non-crystalline zirconium silicon lanthanum oxynitride (Zr0.79Si0.14La0.07O0.786N0.786) by ML-r2SCAN with HSE06's shift (remark: a learned potential made the glass; this method failed a lab check) -> estimated Tauc optical gap 3.16 eV
non-crystalline Si0.52Ga0.48O1.76 by ML-r2SCAN with HSE06's shift (remark: a learned potential made the glass; this method failed a lab check) -> estimated Tauc optical gap 4.58 eV
non-crystalline Bi0.5Si0.3Pb0.2O1.55 by ML-r2SCAN with HSE06's shift (remark: a learned potential made the glass; this method failed a lab check) -> estimated Tauc optical gap 3.60 eV
non-crystalline Ca0.48B0.33Si0.19O1.35 by ML-r2SCAN with HSE06's shift (remark: a learned potential made the glass; this method failed a lab check) -> estimated Tauc optical gap 6.37 eV
non-crystalline Zn0.57Ge0.28Zr0.15O1.43 by ML-r2SCAN with HSE06's shift (remark: a learned potential made the glass; this method failed a lab check) -> estimated Tauc optical gap 3.66 eV
amorphous As27Ge10Y63 by ML-r2SCAN with HSE06's shift (remark: a learned potential made the glass; this method failed a lab check) -> estimated Tauc optical gap 2.37 eV
amorphous Sb34Ge24Sn11S31 by ML-r2SCAN with HSE06's shift (remark: a learned potential made the glass; this method failed a lab check) -> estimated Tauc optical gap 0.36 eV
non-crystalline Ge0.7Si0.18Bi0.06Ti0.06O1.97 by ML-r2SCAN with HSE06's shift (remark: a learned potential made the glass; this method failed a lab check) -> estimated Tauc optical gap 5.06 eV
amorphous In57Ge24W19 oxide by ML-r2SCAN with HSE06's shift (remark: a learned potential made the glass; this method failed a lab check) -> estimated Tauc optical gap 3.57 eV
amorphous Cu51La32Hf17 oxide by ML-r2SCAN with HSE06's shift (remark: a learned potential made the glass; this method failed a lab check) -> estimated Tauc optical gap 3.91 eV
amorphous Sb13As4Ge2Se81 by ML-r2SCAN with HSE06's shift (remark: a learned potential made the glass; this method failed a lab check) -> estimated Tauc optical gap 1.33 eV
amorphous Zr56Al44 oxynitride with 44% N by ML-r2SCAN with HSE06's shift (remark: a learned potential made the glass; this method failed a lab check) -> estimated Tauc optical gap 3.43 eV
amorphous Hf40Ta35Nb13La12 oxide by ML-r2SCAN with HSE06's shift (remark: a learned potential made the glass; this method failed a lab check) -> estimated Tauc optical gap 4.61 eV
amorphous Ge35Ga18Se47 by ML-r2SCAN with HSE06's shift (remark: a learned potential made the glass; this method failed a lab check) -> estimated Tauc optical gap 0.85 eV
non-crystalline As0.46Te0.37Ge0.11Sb0.06 by ML-r2SCAN with HSE06's shift (remark: a learned potential made the glass; this method failed a lab check) -> estimated Tauc optical gap 0.65 eV
non-crystalline Hf0.51La0.26Zr0.23O1.87 by ML-r2SCAN with HSE06's shift (remark: a learned potential made the glass; this method failed a lab check) -> estimated Tauc optical gap 5.34 eV
non-crystalline As0.47Te0.29Mg0.24 by ML-r2SCAN with HSE06's shift (remark: a learned potential made the glass; this method failed a lab check) -> estimated Tauc optical gap 1.23 eV
amorphous Sn56Mg25Ge19 oxide by ML-r2SCAN with HSE06's shift (remark: a learned potential made the glass; this method failed a lab check) -> estimated Tauc optical gap 2.81 eV
non-crystalline Ge0.55Si0.23Te0.22 by ML-r2SCAN with HSE06's shift (remark: a learned potential made the glass; this method failed a lab check) -> estimated Tauc optical gap 0.55 eV
amorphous Si43Y39Zr18 oxide by ML-r2SCAN with HSE06's shift (remark: a learned potential made the glass; this method failed a lab check) -> estimated Tauc optical gap 5.73 eV
non-crystalline lanthanum scandium magnesium oxynitride (La0.61Sc0.3Mg0.09O0.582N0.582) by ML-r2SCAN with HSE06's shift (remark: a learned potential made the glass; this method failed a lab check) -> estimated Tauc optical gap 2.80 eV
non-crystalline Nb0.9P0.05Al0.05O2.45 by ML-r2SCAN with HSE06's shift (remark: a learned potential made the glass; this method failed a lab check) -> estimated Tauc optical gap 4.18 eV
non-crystalline Hf0.49B0.42P0.09O1.84 by ML-r2SCAN with HSE06's shift (remark: a learned potential made the glass; this method failed a lab check) -> estimated Tauc optical gap 5.98 eV
amorphous Hf58Y28Zr14 oxynitride with 32% N by ML-r2SCAN with HSE06's shift (remark: a learned potential made the glass; this method failed a lab check) -> estimated Tauc optical gap 3.53 eV